# Estimates from a network trained on simulations for known or invented materials

| Formula | Functional | Remark | Schottky barrier Φ$_{n}$ [eV] |
|---|---|---|---|
| Ti(0001)/monolayer PdSe$_{2}$ junction | ML-r²SCAN+rVV10 with HSE06 band edges | this method failed a lab check | 1.20 |
| NbC(100)/monolayer HfS$_{2}$ junction | ML-r²SCAN+rVV10 with HSE06 band edges | this method failed a lab check | 0.25 |
| Ir(111)/monolayer BiOBr junction | ML-r²SCAN+rVV10 with HSE06 band edges | this method failed a lab check | 0.02 |
| monolayer MoSe2 on Td-WTe2 | ML-r²SCAN+rVV10 with HSE06 band edges | this method failed a lab check | 0.84 |
| monolayer phosphorene on Cu(111) | ML-r²SCAN+rVV10 with HSE06 band edges | this method failed a lab check | 0.46 |
| VS$_{2}$/monolayer SnO junction | ML-r²SCAN+rVV10 with HSE06 band edges | this method failed a lab check | 2.99 |
| TiSe$_{2}$/monolayer SnS junction | ML-r²SCAN+rVV10 with HSE06 band edges | this method failed a lab check | 1.88 |
| Ti(0001)/monolayer SnS junction | ML-r²SCAN+rVV10 with HSE06 band edges | this method failed a lab check | 1.06 |
| monolayer SnSe2 on Hf(10-10) | ML-r²SCAN+rVV10 with HSE06 band edges | this method failed a lab check | 0.34 |
| monolayer ZrNCl on NiSi2(110) | ML-r²SCAN+rVV10 with HSE06 band edges | this method failed a lab check | 0.27 |
| TiS$_{2}$/monolayer phosphorene junction | ML-r²SCAN+rVV10 with HSE06 band edges | this method failed a lab check | 1.31 |
| AuAl$_{2}$(111)/monolayer SnS$_{2}$ junction | ML-r²SCAN+rVV10 with HSE06 band edges | this method failed a lab check | 0.35 |